# Predictions of a model fitted to DFT for real and hypothetical materials (not first-principles results)

With ML-HSE06, we obtain for a (010)-oriented InN4VZn2 surface in Pmn21, orthorhombic (from the bulk band edges) a valence band maximum below the vacuum level of 6.1 eV.

With ML-HSE06, we obtain for a (001)-oriented As16Hg3Mg surface in P21, monoclinic (from the bulk band edges) a valence band maximum below the vacuum level of 5.1 eV.

With ML-r2SCAN, we obtain for a (100)-oriented F6MnPa surface in C2/m, monoclinic (from the bulk band edges) a valence band maximum below the vacuum level of 4.5 eV.

With ML-HSE06, we obtain for the (011) surface of Sb2Te2O5(TeO3)2 in P21/c (from the bulk band edges) a valence band maximum below the vacuum level of 6.4 eV.

With ML-HSE06, we obtain for a (110)-oriented Al2MgP4Si surface in Pmc21, orthorhombic (from the bulk band edges) a valence band maximum below the vacuum level of 5.9 eV.

With ML-r2SCAN+rVV10, we obtain for a (100)-oriented Bi2Ca6Si surface in P21/c, monoclinic (from the bulk band edges) a valence band maximum below the vacuum level of 2.7 eV.

Calculations on a (100)-oriented O8PdSn3 surface in Cmmm, orthorhombic (from the bulk band edges) with ML-r2SCAN yield a valence band maximum below the vacuum level of 7.8 eV.

Calculations on a (001)-oriented GaN5Th3 surface in P4/ncc, tetragonal (from the bulk band edges) with ML-r2SCAN yield a valence band maximum below the vacuum level of 3.3 eV.

Calculations on a (11-2)-oriented Sb2Se4V surface in C2/m, monoclinic (from the bulk band edges) with ML-HSE06 yield a valence band maximum below the vacuum level of 5.0 eV.

Calculations on a (103)-oriented Ra4SeTe3 surface in Immm, orthorhombic (from the bulk band edges) with ML-r2SCAN+rVV10 yield a valence band maximum below the vacuum level of 4.5 eV.

With ML-r2SCAN+rVV10, we obtain for a (1-10)-oriented sodium stannite surface in P-1, triclinic (from the bulk band edges) a valence band maximum below the vacuum level of 3.8 eV.

With ML-r2SCAN, we obtain for the (1-20) surface of MgHfGe3O9 in P-1 (from the bulk band edges) a valence band maximum below the vacuum level of 8.1 eV.

With ML-HSE06, we obtain for a (001)-oriented strontium carbonate surface in Pnma, orthorhombic (from the bulk band edges) a valence band maximum below the vacuum level of 5.9 eV.

Calculations on a (114)-oriented CdCeO8V2 surface in I-4m2, tetragonal (from the bulk band edges) with ML-HSE06 yield a valence band maximum below the vacuum level of 8.6 eV.

With ML-r2SCAN, we obtain for the (100) surface of BaWO4 in I41/amd (from the bulk band edges) a valence band maximum below the vacuum level of 7.6 eV.

Calculations on a (110)-oriented CsF4KMg surface in I4mm, tetragonal (from the bulk band edges) with ML-HSE06 yield a valence band maximum below the vacuum level of 8.7 eV.